Estimates, from a fitted model

# ML-estimated forbidden gap [eV]; ML-estimated Young's modulus [gigapascals]; ML-estimated highest zone-centre phonon frequency [cm-1]; ML-estimated thermal conductivity [W/(m K)]
V0.3P0.7Zn2BiO6: 2.90, 94, 1071, 1.50
HfH4: 2.59, 143, 1728, 14.7
Rb$_2$Ti$_{0.5}$Ge$_{0.5}$Cu$_2$S$_4$: 1.89, 47.1, 436, 0.81
Mn$_{0.83}$Zn$_{0.17}$CN$_2$: 3.64, 73, 2028, 4.23
Sn$_{0.26}$Ge$_{0.74}$Se: 0.99, 40.4, 216, 0.83
Pb$_3$C$_2$Br$_{11}$Cl$_3$: 3.30, 16.2, 777, 0.411
Bi$_{0.82}$Y$_{0.18}$VO$_4$: 2.66, 92, 922, 1.50
LiTi$_2$Cu$_3$O$_6$: 2.28, 121, 785, 1.94
BaScCu$_{0.92}$Ag$_{0.08}$S$_3$: 2.06, 91, 336, 1.31
LaTbO3 (P-3m1): 5.20, 167, 580, 2.25
Sm0.97Ce0.03N: 1.29, 225, 400, 4.36
KAl$_3$Se$_8$O$_{21}$: 5.01, 62, 935, 1.98
In$_{0.27}$Ga$_{0.73}$P: 2.20, 118, 372, 18.7
CsHg$_4$In$_5$Se$_{12}$: 1.52, 35.2, 244, 0.55
Nb$_2$ClBrO$_2$: 1.34, 73, 671, 5.3
Bi$_2$S$_{0.12}$Se$_{2.88}$: 0.52, 47.2, 198, 0.81